Machine-learning estimates, not calculations

formula  symmetry  system  theory  remark  result
monoclinic HfO2  -  Nb–Ti complex (Nb_{Hf}–Ti_{Hf})  ML-predicted HSE06  -  binding energy (Nb_{Hf}^{-} + Ti_{Hf}^{-} → (Nb_{Hf}-Ti_{Hf})^{2-}, energy released on pairing) -0.17 eV
bixbyite In2O3  -  La–Cu complex (La_{In}–Cu_{i})  ML-estimated HSE06  shallow levels aren't counted  charge-state transition level (2+/3+) referenced to the VBM 0.2 eV
monoclinic ZrO2  -  Cl–Zr complex (Cl_{O}–Zr_{i})  ML-estimated HSE06  -  binding energy (Cl_{O}^{+} + Zr_{i}^{+} → (Cl_{O}-Zr_{i})^{2+}, energy released on pairing) 0 eV
4H-SiC  P63mc  As on Si's site next to In on Si's site  surrogate HSE06  shallow levels aren't counted  charge-state transition level (0/+) referenced to the VBM 0.02 eV
wurtzite GaN  P63mc  Cu on Ga's site next to Li on Ga's site  ML-HSE06  -  binding energy (Cu_{Ga}^{0} + Li_{Ga}^{-} → (Cu_{Ga}-Li_{Ga})^{-}, energy released on pairing) 0.67 eV
α-Al2O3  R-3c  B on Al's site next to interstitial N  ML-HSE06  -  binding energy (B_{Al}^{-} + N_{i}^{-} → (B_{Al}-N_{i})^{2-}, energy released on pairing) 1.33 eV
Si  -  Ag–vacancy pair (Ag_{Si}–V_{Si})  ML-HSE06  -  binding energy (Ag_{Si}^{-} + V_{Si}^{-} → (Ag_{Si}-V_{Si})^{2-}, energy released on pairing) 3.02 eV
zinc-blende ZnS  -  Ge–Cr complex (Ge_{Zn}–Cr_{i})  estimated HSE06  shallow levels aren't counted  charge-state transition level (2+/3+) referenced to the VBM 0.85 eV
wurtzite AlN  P63mc  Li on Al's site next to Sn on Al's site  estimated HSE06  shallow levels aren't counted  charge-state transition level (0/+) referenced to the VBM 0.67 eV
Ga2O3  C2/m  B migration by the interstitial mechanism, β-phase, charge +1  ML-predicted r²SCAN  -  migration barrier 1.15 eV
ZnO  -  Hf–Cu complex (Hf_{Zn}–Cu_{i})  estimated HSE06  shallow levels aren't counted  charge-state transition level (3+/4+) referenced to the VBM 0.17 eV
GaAs  -  Zn–As complex (Zn_{Ga}–As_{i})  ML-predicted HSE06  -  binding energy (Zn_{Ga}^{-} + As_{i}^{2+} → (Zn_{Ga}-As_{i})^{+}, energy released on pairing) 0.97 eV
GeO2  P3_121  C_{i} migration, α-quartz, charge state -2  estimated r²SCAN  -  migration barrier 1.95 eV